Rough figures, taken from calculations and perturbed at random

* ferroelectric orthorhombic HfO2, zirconium–titanium defect pair (Zr_{Hf}–Ti_{Hf}): approximate DFT-HSE06 binding energy (EF at the CBM, isolated defects minus complex) -0.42 eV
* HfZrO4 (Pc), La on Zr's site next to N on O's site, an ordered alloy: approximate DFT-HSE06 charge-state transition level (2−/0) under the CBM 3.77 eV
* MgO (Fm-3m), vacancy–scandium defect pair (V_{Mg}–Sc_{Mg}): approximate DFT-HSE06 charge-state transition level (−/0) referenced to the VBM 0.48 eV
* 4H-SiC, silicon–sulfur defect pair (Si_{C}–S_{C}): approximate DFT-HSE06 binding energy (EF at the VBM, isolated defects minus complex) -0.25 eV
* wurtzite BeO, vacancy–fluorine defect pair (V_{Be}–F_{O}): approximate DFT-HSE06 binding energy (F_{O}^+ + V_{Be}^0 ⇌ (F_{O}–V_{Be})^+, isolated defects minus complex) 1.48 eV
* α-quartz SiO2 (P3221), sulfur–nitrogen defect pair (S_{O}–N_{O}): approximate DFT-HSE06 (remark: the host may rearrange around N_O–S_O(+2)) binding energy (N_{O}^+ + S_{O}^+ ⇌ (N_{O}–S_{O})^2+, isolated defects minus complex) 1.57 eV
* diamond-cubic Ge, hydrogen–silicon defect pair (H_{i}–Si_{Ge}): approximate DFT-HSE06 binding energy (Si_{Ge}^0 + H_{i}^- ⇌ (Si_{Ge}–H_{i})^-, isolated defects minus complex) 0.49 eV
* TaN (P-6m2), vacancy-assisted diffusion of substitutional gold on tantalum sites, WC-type: approximate DFT-r2SCAN migration barrier in the (0 0 1) plane 3.18 eV